README: all listed values are machine-learned estimates of what the stated method would give and should not be cited as calculations or measurements. Some random noise has been added.

Using estimated HSE06, we find that the pair binding strength (energy by which the neutral pair lies below its separate neutral constituents) for an extra Fe atom between lattice sites and the Ru_La substitutional defect in adjacent positions in the hexagonal La2O3 lattice is about 3.2 eV.
For the In_La substitutional defect with the C_O substitutional defect as its nearest neighbour in hexagonal La2O3, estimated HSE06 gives the binding energy (separated minus paired, all defects neutral) as 1.0 eV.
Property: neutral complex binding energy; system: an extra Li atom between lattice sites immediately neighbouring Sr occupying one Zn site in wurtzite ZnO; estimated HSE06 value: 0.9 eV.
Modelling a single Ta adatom and a single As atom replacing Se on neighbouring sites in monolayer WSe2 (remark: all defects neutral) with estimated HSE06, one finds that the defect-pair binding energy is about 0.8 eV.
